ML estimates for real and hypothetical materials

When SrCaLa$_{2}$Ru [P4/mmm, no. 123] is calculated with ML-r2SCAN, the bare plasma frequency ω$_{pl}$ is 2.83 eV.
We ran ML-r2SCAN on CaHfPd$_{6}$ [P4/mmm, no. 123] and found that its bare plasma frequency ω$_{pl}$ is 4.12 eV.
We ran ML-r2SCAN on SrLaIn2Co2Sn4 [P4mm] and found that its bare plasma frequency ω$_{pl}$ is 2.94 eV.
We ran ML-r2SCAN on Y4RhAu3 [P4/mmm] and found that its bare plasma frequency ω$_{pl}$ is 5.41 eV.
We ran ML-r2SCAN on Ni$_{6}$IrCu [Cmmm, no. 65] and found that its bare plasma frequency ω$_{pl}$ is 4.72 eV.
We ran ML-r2SCAN on Ta$_{2}$Au$_{2}$C [P$\bar{3}$m1, no. 164] and found that its bare plasma frequency ω$_{pl}$ is 4.84 eV.
We ran ML-r2SCAN on YMgPtZn [I4mm] and found that its bare plasma frequency ω$_{pl}$ is 4.93 eV.
When Y$_{5}$Cu$_{2}$Au$_{3}$Al$_{15}$ [I4mm, no. 107] is calculated with ML-r2SCAN, the bare plasma frequency ω$_{pl}$ is 3.60 eV.
We ran ML-r2SCAN on YCr2ZnO [P4/mmm] and found that its bare plasma frequency ω$_{pl}$ is 2.92 eV.
When Sc$_{3}$CuGa$_{5}$ [P$\bar{6}$2m, no. 189] is calculated with ML-r2SCAN, the bare plasma frequency ω$_{pl}$ is 3.38 eV.
When Rh$_{4}$AuC$_{2}$Si [P4mm, no. 99] is calculated with ML-r2SCAN, the bare plasma frequency ω$_{pl}$ is 4.64 eV.
We ran ML-r2SCAN on Mg$_{3}$Sc$_{6}$In$_{9}$Ag [Pmm2, no. 25] and found that its bare plasma frequency ω$_{pl}$ is 3.46 eV.
We ran ML-r2SCAN on PrCu₂Al₃ [P6/mmm] and found that its bare plasma frequency ω$_{pl}$ is 4.55 eV.
When La$_{4}$Sc$_{2}$Ti$_{3}$AlRu$_{6}$ [P4/mmm, no. 123] is calculated with ML-r2SCAN, the bare plasma frequency ω$_{pl}$ is 2.98 eV.
When Mg$_{3}$GaO [P2$_{1}$/m, no. 11] is calculated with ML-r2SCAN, the bare plasma frequency ω$_{pl}$ is 4.49 eV.
When TiSn4P4 [P1] is calculated with ML-r2SCAN, the bare plasma frequency ω$_{pl}$ is 1.95 eV.
When La$_{5}$YTh$_{2}$Mg$_{8}$ [Cmmm, no. 65] is calculated with ML-r2SCAN, the bare plasma frequency ω$_{pl}$ is 2.42 eV.
When Ca$_{3}$Zr$_{42}$Mn$_{6}$Cr$_{11}$ [Im$\bar{3}$m, no. 229] is calculated with ML-r2SCAN, the bare plasma frequency ω$_{pl}$ is 1.83 eV.
When Mg$_{5}$Zn$_{2}$Sb$_{5}$Au$_{6}$ [P31m, no. 157] is calculated with ML-r2SCAN, the bare plasma frequency ω$_{pl}$ is 3.91 eV.
We ran ML-r2SCAN on Ag$_{7}$Y$_{3}$Al$_{2}$ [P$\bar{1}$, no. 2] and found that its bare plasma frequency ω$_{pl}$ is 3.35 eV.
We ran ML-r2SCAN on Ba$_{5}$Au$_{2}$In [I4/mcm, no. 140] and found that its bare plasma frequency ω$_{pl}$ is 1.74 eV.
We ran ML-r2SCAN on Al$_{5}$Co$_{4}$Ag$_{5}$ [C2/m, no. 12] and found that its bare plasma frequency ω$_{pl}$ is 3.74 eV.
We ran ML-r2SCAN on Y$_{3}$Cu$_{2}$ [P4/mbm, no. 127] and found that its bare plasma frequency ω$_{pl}$ is 2.48 eV.
We ran ML-r2SCAN on SiSn$_{2}$ [Fd$\bar{3}$m, no. 227] and found that its bare plasma frequency ω$_{pl}$ is 2.66 eV.